At the ML-DFT-r2SCAN level, the (112̄) surface plane of YAu₃O₃ (P1) shows a work function of 5.3 eV.
According to an ML model of the study of adsorption in HSE06+D4 (starting from r2SCAN's structures), the (101̄0) surface plane of ordered AgIn₀.₅Ga₀.₅O₂ (P3̄m1) has a CO adsorption energy (HSE06+D4) of -0.4 eV.
According to ML-HSE06+SOC, the interface of Mg₀.₇₅Cd₀.₂₅S with Ga₀.₇₅In₀.₂₅As, strained to InP (110) (remark: this method failed a lab check) has an E_c(In₀.₂₅Ga₀.₇₅As) - E_c(Cd₀.₂₅Mg₀.₇₅S) of -0.7 eV.
At the ML-r2SCAN+rVV10 level, C24H16F4N2O4 (P-1) shows a hole effective mass m_p* of 9 m_e.
According to ML-r2SCAN+rVV10, melt-quenched amorphous 75.8ZrO₂–13Sc₂O₃–11.2Al₂O₃ (mol%) (remark: a learned potential made the glass) has a volumetric mass density of 4.9 g cm⁻³.
According to ML-DFT-r2SCAN, Ta₂V₃Si₄ (P2₁/c) has a shear modulus of 119 GPa.
At the ML-DFT-r2SCAN level, Ce5Ir4 (Pnma) shows a Drude plasma energy ħΩ_p of 1.3 eV.
According to ML-DFT-r2SCAN, ordered Ge₂.₇₅Si₀.₂₅N₄ (Pmna) has a static relative permittivity of 10.